{"formula": "Se0.62Ge0.27Hf0.11 glass", "xc": "ML-r2SCAN with HSE06's shift", "remark": "a learned potential made the glass; this method failed a lab check", "predicted Tauc optical gap [eV]": 1.7}
{"formula": "La0.5Al0.4Mg0.1O1.45 glass", "xc": "ML-r2SCAN with HSE06's shift", "remark": "a learned potential made the glass; this method failed a lab check", "predicted Tauc optical gap [eV]": 5.5}
{"formula": "lanthanum yttrium boron oxynitride glass (La0.55Y0.35B0.1O1.091N0.273)", "xc": "ML-r2SCAN with HSE06's shift", "remark": "a learned potential made the glass; this method failed a lab check", "predicted Tauc optical gap [eV]": 3.4}
{"formula": "indium aluminum oxynitride glass (In0.84Al0.16O0.383N0.744)", "xc": "ML-r2SCAN with HSE06's shift", "remark": "a learned potential made the glass; this method failed a lab check", "predicted Tauc optical gap [eV]": 1.6}
{"formula": "amorphous Si48Al39P13 oxide", "xc": "ML-r2SCAN with HSE06's shift", "remark": "a learned potential made the glass; this method failed a lab check", "predicted Tauc optical gap [eV]": 6.8}
{"formula": "Al0.7Zn0.25Ca0.05O1.35 glass", "xc": "ML-r2SCAN with HSE06's shift", "remark": "a learned potential made the glass; this method failed a lab check", "predicted Tauc optical gap [eV]": 4.3}
{"formula": "Te0.63In0.29Sb0.08 glass", "xc": "ML-r2SCAN with HSE06's shift", "remark": "a learned potential made the glass; this method failed a lab check", "predicted Tauc optical gap [eV]": 0.8}
{"formula": "Te0.87Se0.07Si0.06 glass", "xc": "ML-r2SCAN with HSE06's shift", "remark": "a learned potential made the glass; this method failed a lab check", "predicted Tauc optical gap [eV]": 0.6}
{"formula": "amorphous Hf30Si27La27Al16 oxide", "xc": "ML-r2SCAN with HSE06's shift", "remark": "a learned potential made the glass; this method failed a lab check", "predicted Tauc optical gap [eV]": 6.0}
{"formula": "amorphous La80Al12Ca8 oxide", "xc": "ML-r2SCAN with HSE06's shift", "remark": "a learned potential made the glass; this method failed a lab check", "predicted Tauc optical gap [eV]": 5.0}
{"formula": "In0.47Te0.29W0.24 glass", "xc": "ML-r2SCAN with HSE06's shift", "remark": "a learned potential made the glass; this method failed a lab check", "predicted Tauc optical gap [eV]": 1.1}
{"formula": "S0.55Mg0.25In0.2 glass", "xc": "ML-r2SCAN with HSE06's shift", "remark": "a learned potential made the glass; this method failed a lab check", "predicted Tauc optical gap [eV]": 2.4}